Machine-learning estimates, not calculations

When cubic Rh(110) on top of cubic Cu(100) is calculated with estimated r2SCAN+rVV10, the W_sep is 3.69 J/m2.
When I4/mcm Ta5Ge3(110) on P-6m2 TaN(11-20) is calculated with estimated r2SCAN+rVV10, the W_sep is 4.07 J/m2.
We ran estimated r2SCAN+rVV10 on P63/mmc Ti3AlC2(0001) on I4/mmm La2BiO2(103) and found that its W_sep is 2.48 J/m2.
We ran estimated r2SCAN+rVV10 on cubic SrPd2(100) on top of cubic CoSi(100) and found that its W_sep is 2.55 J/m2.
When cubic PrPt2(110) on top of tetragonal NbRu(101) is calculated with estimated r2SCAN+rVV10, the W_sep is 3.68 J/m2.
We ran estimated r2SCAN+rVV10 on rhombohedral Zr3O(0001) on top of rhombohedral CaCO3(10-14) (remark: this method failed a lab check: work of separation) and found that its W_sep is 1.09 J/m2.
When Pa-3 PdSb2(110) on I4/mmm Ca4As2O(001) is calculated with estimated r2SCAN+rVV10 (remark: this method failed a lab check: work of separation), the W_sep is 1.15 J/m2.
When monoclinic MoTe2(001) on top of cubic PbF2(111) is calculated with estimated r2SCAN+rVV10 (remark: this method failed a lab check: work of separation), the W_sep is 0.26 J/m2.
We ran estimated r2SCAN+rVV10 on tetragonal CuAu(001) on top of orthorhombic PtSi(011) and found that its W_sep is 3.06 J/m2.
We ran estimated r2SCAN+rVV10 on Pm-3m TbZn(111) on P-6m2 MoC(11-20) and found that its W_sep is 3.73 J/m2.
We ran estimated r2SCAN+rVV10 on cubic TiW(111) [bcc (111)] on top of cubic Co2MnSi(111) and found that its W_sep is 5.03 J/m2.
When I4/mcm Ta5Ge3(110) on I4/mmm TiGa3(101) is calculated with estimated r2SCAN+rVV10, the W_sep is 3.98 J/m2.
When cubic CaF2(110) on top of cubic RbI(110) is calculated with estimated r2SCAN+rVV10, the W_sep is 0.31 J/m2.
We ran estimated r2SCAN+rVV10 on cubic Th(111) on top of tetragonal Cu2ZnSiTe4(001) (remark: this method failed a lab check: work of separation) and found that its W_sep is 1.64 J/m2.
When hexagonal NbB2(10-11) on top of orthorhombic FeAl6(100) is calculated with estimated r2SCAN+rVV10, the W_sep is 2.44 J/m2.
We ran estimated r2SCAN+rVV10 on P42/mnm Ti2N(110) on Fm-3m MgO(100) (remark: this method failed a lab check: work of separation) and found that its W_sep is 1.7 J/m2.
We ran estimated r2SCAN+rVV10 on Pm-3m Fe4N(110) on Pm-3m VIr3(110) and found that its W_sep is 6.35 J/m2.
We ran estimated r2SCAN+rVV10 on orthorhombic Li2PdO2(011) on top of orthorhombic BaZnOS(001) and found that its W_sep is 0.36 J/m2.
We ran estimated r2SCAN+rVV10 on tetragonal TaAs(001) on top of rhombohedral B13C2(01-12) and found that its W_sep is 5.05 J/m2.
We ran estimated r2SCAN+rVV10 on a Cu(111)/Zr-terminated 211 MAX-type Zr2SnC(0001) stack (remark: this method has passed no lab check, and failed one on pairs that react) and found that its W_sep is 3.77 J/m2.
We ran estimated r2SCAN+rVV10 on rhombohedral RbDyO2(0001) on top of tetragonal GeO2(100) and found that its W_sep is 0.5 J/m2.
When Sr(111) on Ta-ended TaN(0001) (tungsten carbide structure) is calculated with estimated r2SCAN+rVV10 (remark: this method has passed no lab check, and failed one on pairs that react), the W_sep is 2.3 J/m2.
When tetragonal Hf2Si(101) on top of tetragonal NbIr(110) is calculated with estimated r2SCAN+rVV10, the W_sep is 4.4 J/m2.
We ran estimated r2SCAN+rVV10 on a Cu(001)/CuAl2-type W2B(101) stack (remark: this method has passed no lab check, and failed one on pairs that react) and found that its W_sep is 4.01 J/m2.